{"compound": "AlH18C6N3O4", "space_group": "No. 8", "method": "ML-r2SCAN+SOC", "valence spin splitting coefficient α [eV Å]": 0.029}
{"compound": "MgHgS2", "space_group": "C2/c", "method": "ML-r2SCAN+SOC", "valence spin splitting coefficient α [eV Å]": 0.000}
{"compound": "K3La(GaO3)2", "space_group": "No. 58", "method": "ML-r2SCAN+SOC", "valence spin splitting coefficient α [eV Å]": 0.000}
{"compound": "Cs2Au2TiTe4", "space_group": "No. 21", "method": "ML-r2SCAN+SOC", "valence spin splitting coefficient α [eV Å]": 0.289}
{"compound": "aluminum difluoride (AlF2)", "space_group": "No. 15", "method": "ML-r2SCAN+SOC", "valence spin splitting coefficient α [eV Å]": 0.000}
{"compound": "RbIn(HPO4)2", "space_group": "No. 14", "method": "ML-r2SCAN+SOC", "valence spin splitting coefficient α [eV Å]": 0.000}
{"compound": "K12SrCa2F18", "space_group": "No. 15", "method": "ML-r2SCAN+SOC", "valence spin splitting coefficient α [eV Å]": 0.000}
{"compound": "cesium monosilicide (CsSi)", "space_group": "No. 142", "method": "ML-r2SCAN+SOC", "valence spin splitting coefficient α [eV Å]": 0.000}
{"compound": "Ag2CaBr4", "space_group": "No. 121", "method": "ML-r2SCAN+SOC", "valence spin splitting coefficient α [eV Å]": 0.111}
{"compound": "Al6(InO3)5F3", "space_group": "P63/m", "method": "ML-r2SCAN+SOC", "valence spin splitting coefficient α [eV Å]": 0.000}
{"compound": "Sn2TaO6", "space_group": "C2/c", "method": "ML-r2SCAN+SOC", "valence spin splitting coefficient α [eV Å]": 0.000}
{"compound": "Ge18H36N8O8S2", "space_group": "P-1", "method": "ML-r2SCAN+SOC", "valence spin splitting coefficient α [eV Å]": 0.000}
{"compound": "Cs2YAlI6", "space_group": "No. 225", "method": "ML-r2SCAN+SOC", "valence spin splitting coefficient α [eV Å]": 0.000}
{"compound": "BiP4Se3Br", "space_group": "I-4", "method": "ML-r2SCAN+SOC", "valence spin splitting coefficient α [eV Å]": 0.173}
{"compound": "LiYZnCl6", "space_group": "P-31c", "method": "ML-r2SCAN+SOC", "valence spin splitting coefficient α [eV Å]": 0.000}
{"compound": "SrMoN2", "space_group": "P63/mmc", "method": "ML-r2SCAN+SOC", "valence spin splitting coefficient α [eV Å]": 0.000}
{"compound": "BiPtScSe3", "space_group": "No. 33", "method": "ML-r2SCAN+SOC", "valence spin splitting coefficient α [eV Å]": 0.470}
{"compound": "C21H30AuF6Sb", "space_group": "No. 146", "method": "ML-r2SCAN+SOC", "valence spin splitting coefficient α [eV Å]": 0.139}
{"compound": "BaSr5Te6", "space_group": "No. 12", "method": "ML-r2SCAN+SOC", "valence spin splitting coefficient α [eV Å]": 0.000}
{"compound": "Cs2LaAcSe4", "space_group": "No. 10", "method": "ML-r2SCAN+SOC", "valence spin splitting coefficient α [eV Å]": 0.000}
{"compound": "BaSrSiSe4", "space_group": "P21/m", "method": "ML-r2SCAN+SOC", "valence spin splitting coefficient α [eV Å]": 0.000}
{"compound": "Ba5GeTi4O15", "space_group": "No. 65", "method": "ML-r2SCAN+SOC", "valence spin splitting coefficient α [eV Å]": 0.000}
{"compound": "Cu2CdUO6", "space_group": "No. 14", "method": "ML-r2SCAN+SOC", "valence spin splitting coefficient α [eV Å]": 0.000}
{"compound": "Cs2Mn2Po2S", "space_group": "C2/m", "method": "ML-r2SCAN+SOC", "valence spin splitting coefficient α [eV Å]": 0.000}
{"compound": "BiBO3", "space_group": "R-3c", "method": "ML-r2SCAN+SOC", "valence spin splitting coefficient α [eV Å]": 0.000}
{"compound": "AgBaYS3", "space_group": "No. 63", "method": "ML-r2SCAN+SOC", "valence spin splitting coefficient α [eV Å]": 0.000}
{"compound": "Ba2SrCdO4", "space_group": "P2/m", "method": "ML-r2SCAN+SOC", "valence spin splitting coefficient α [eV Å]": 0.000}
{"compound": "NaLi3Zn2In12O22", "space_group": "P1", "method": "ML-r2SCAN+SOC", "valence spin splitting coefficient α [eV Å]": 0.058}
{"compound": "nickel sesquioxide (Ni2O3)", "space_group": "No. 12", "method": "ML-r2SCAN+SOC", "valence spin splitting coefficient α [eV Å]": 0.000}
{"compound": "K3RhO3", "space_group": "Cmcm", "method": "ML-r2SCAN+SOC", "valence spin splitting coefficient α [eV Å]": 0.000}
{"compound": "TlUH2Cl8", "space_group": "No. 2", "method": "ML-r2SCAN+SOC", "valence spin splitting coefficient α [eV Å]": 0.000}
{"compound": "ZrSn(TaO4)2", "space_group": "No. 12", "method": "ML-r2SCAN+SOC", "valence spin splitting coefficient α [eV Å]": 0.000}